ML estimates

| crystal | space group | theory | result |
|---|---|---|---|
| Ca2GaBi4 | R-3m | ML-r²SCAN+rVV10 | formation energy -0.46 eV/atom |
| CuO2SeS3 | R-3m | ML-DFT-r2SCAN | predicted band gap 0.00 eV |